# Values estimated by a neural network for known or invented materials (not first-principles results)

We ran ML-r2SCAN on ThZrB4 [Cmmm] and found that its resistivity times mean free path along best axis is 15.2 ×10⁻¹⁶ Ω m².

When Hf2Rh5As [Pbam] is calculated with ML-r2SCAN, the daylight through a 10 nm film is 17.3 %.

We ran ML-r2SCAN on As2RuRh [Pmmm] and found that its permittivity at 633 nm (ε1) is 9.9.

We ran ML-r2SCAN+rVV10 on Sr3AuSb3Zn2 [P-62m] and found that its interband ε2 (0.5 eV) is 2.46.

We ran ML-r2SCAN on CoOs2Au2Al4 [I4mm] and found that its size of the spin polarisation at Fermi level is 1.1 %.

When KMn4O8H3 [P-6m2] is calculated with ML-HSE06, the estimated least direct gap is 2.76 eV.

We ran ML-r2SCAN+rVV10 on a neutral Cl vacancy in Al(TeO3)Cl [P21/c] (Cl-rich) and found that its change of net moment is 0.97 μB.

When CsK2Ge8Ir8Rh4Cl [I4/mmm] is calculated with ML-r2SCAN+rVV10, the cohesive energy is 5.60 eV/atom.